Surrogate-model predictions for known or invented materials (not simulated directly):

With ML-r²SCAN, we obtain for amorphous Fe–Co–B (53 at.% Fe, 27 at.% Co and 20 at.% B) (remark: a learned potential made the glass) a ρ of 7.68 g/cc.
Calculations on amorphous Sn–Ge–Si–S (22 at.% Sn, 25 at.% Ge, 31 at.% Si and 22 at.% S) with ML-r2SCAN+rVV10 (remark: a learned potential made the glass) yield a ρ of 4.22 g/cc.
With ML-r2SCAN+rVV10, we obtain for amorphous In–Ge–Sb–Se (5 at.% In, 25 at.% Ge, 13 at.% Sb and 57 at.% Se) (remark: a learned potential made the glass) a ρ of 4.89 g/cc.
With ML-r²SCAN, we obtain for amorphous Co–Ti–Mo–Hf (45 at.% Co, 31 at.% Ti, 14 at.% Mo and 10 at.% Hf) (remark: a learned potential made the glass) a ρ of 8.55 g/cc.
Calculations on amorphous In–Si–As–Te (19 at.% In, 62 at.% Si, 5 at.% As and 14 at.% Te) with ML-r2SCAN+rVV10 (remark: a learned potential made the glass) yield a ρ of 4.37 g/cc.
With ML-r2SCAN+rVV10, we obtain for amorphous Ga–Ge (69 at.% Ga and 31 at.% Ge) (remark: a learned potential made the glass) a ρ of 5.59 g/cc.
Calculations on amorphous Al84W16 oxide with ML-r2SCAN+rVV10 (remark: a learned potential made the glass) yield a ρ of 4.12 g/cc.
With ML-r2SCAN+rVV10, we obtain for amorphous Sn–Te–Se (8 at.% Sn, 4 at.% Te and 88 at.% Se) (remark: a learned potential made the glass) a ρ of 4.43 g/cc.
With ML-r2SCAN+rVV10, we obtain for amorphous TiAlOx (Ti:Al = 69:31) (remark: a learned potential made the glass) a ρ of 3.73 g/cc.
With ML-r2SCAN+rVV10, we obtain for amorphous SnZnGaOx (Sn:Zn:Ga = 56:33:11) (remark: a learned potential made the glass) a ρ of 6.25 g/cc.
With ML-r²SCAN, we obtain for amorphous Hf64B16Ta20 (remark: a learned potential made the glass) a ρ of 13.68 g/cc.
Calculations on amorphous Ti–Ni–Zr (43 at.% Ti, 30 at.% Ni and 27 at.% Zr) with ML-r²SCAN (remark: a learned potential made the glass) yield a ρ of 6.28 g/cc.
Calculations on amorphous B77N23 oxide with ML-r2SCAN+rVV10 (remark: a learned potential made the glass) yield a ρ of 2.37 g/cc.
With ML-r2SCAN+rVV10, we obtain for amorphous Hf-Si-Al-O-N (cation ratio Hf:Si:Al = 84:9:7, N/(N+O) = 0.5) (remark: a learned potential made the glass) a ρ of 9.19 g/cc.
With ML-r²SCAN, we obtain for amorphous Fe–Ga–B (62 at.% Fe, 14 at.% Ga and 24 at.% B) (remark: a learned potential made the glass) a ρ of 7.31 g/cc.
Calculations on amorphous SiBaOx (Si:Ba = 52:48) with ML-r2SCAN+rVV10 (remark: a learned potential made the glass) yield a ρ of 4.21 g/cc.
With ML-r2SCAN+rVV10, we obtain for amorphous silicon aluminum titanium oxide (Al/(Si+Al+Ti) = 0.09, Ti/(Si+Al+Ti) = 0.05) (remark: a learned potential made the glass) a ρ of 2.29 g/cc.
Calculations on amorphous Ge–Te–Se (18 at.% Ge, 43 at.% Te and 39 at.% Se) with ML-r2SCAN+rVV10 (remark: a learned potential made the glass) yield a ρ of 4.90 g/cc.
Calculations on amorphous Al–Co–B (81 at.% Al, 6 at.% Co and 13 at.% B) with ML-r²SCAN (remark: a learned potential made the glass) yield a ρ of 3.48 g/cc.
With ML-r2SCAN+rVV10, we obtain for amorphous Ge26As34S40 (remark: a learned potential made the glass) a ρ of 3.70 g/cc.
Calculations on amorphous BaSiOx (Ba:Si = 51:49) with ML-r2SCAN+rVV10 (remark: a learned potential made the glass) yield a ρ of 4.29 g/cc.
With ML-r2SCAN+rVV10, we obtain for amorphous Ge45Sb14In41 (remark: a learned potential made the glass) a ρ of 6.27 g/cc.
With ML-r2SCAN+rVV10, we obtain for amorphous Ge–Te–Se (26 at.% Ge, 26 at.% Te and 48 at.% Se) (remark: a learned potential made the glass) a ρ of 4.59 g/cc.
With ML-r2SCAN+rVV10, we obtain for amorphous Te44W34Fe22 oxide (remark: a learned potential made the glass) a ρ of 5.73 g/cc.
Calculations on amorphous LaHfOx (La:Hf = 62:38) with ML-r2SCAN+rVV10 (remark: a learned potential made the glass) yield a ρ of 7.35 g/cc.
With ML-r2SCAN+rVV10, we obtain for amorphous Si–As–Te (10 at.% Si, 12 at.% As and 78 at.% Te) (remark: a learned potential made the glass) a ρ of 5.25 g/cc.
Calculations on amorphous Al73Ti19Hf8 oxide with ML-r2SCAN+rVV10 (remark: a learned potential made the glass) yield a ρ of 4.02 g/cc.
With ML-r²SCAN, we obtain for amorphous Ba34Fe38B18Si10 (remark: a learned potential made the glass) a ρ of 4.89 g/cc.
Calculations on amorphous Fe–Zr–Co–Hf (39 at.% Fe, 25 at.% Zr, 24 at.% Co and 12 at.% Hf) with ML-r²SCAN (remark: a learned potential made the glass) yield a ρ of 8.67 g/cc.
Calculations on amorphous Fe–Ge–Si (66 at.% Fe, 10 at.% Ge and 24 at.% Si) with ML-r²SCAN (remark: a learned potential made the glass) yield a ρ of 6.96 g/cc.
With ML-r²SCAN, we obtain for amorphous W–N–Te (35 at.% W, 45 at.% N and 20 at.% Te) (remark: a learned potential made the glass) a ρ of 10.01 g/cc.
With ML-r2SCAN+rVV10, we obtain for amorphous LaTiZrOx (La:Ti:Zr = 62:23:15) (remark: a learned potential made the glass) a ρ of 5.73 g/cc.